Surrogate-model predictions

{"compound": "zinc-blende SiGe", "system": "nearest-neighbour pair of Sb on the Ge sublattice and W on the Si sublattice, an ordered alloy", "method": "ML-HSE06", "remark": "shallow levels aren't counted", "+1/0 level, VBM-referenced [eV]": 0.81}
{"compound": "wurtzite AlN", "system": "Cl substituting N and migrating via a N vacancy with charge -1", "method": "surrogate r2SCAN", "energy barrier for diffusion (excluding formation) [eV]": 4.97}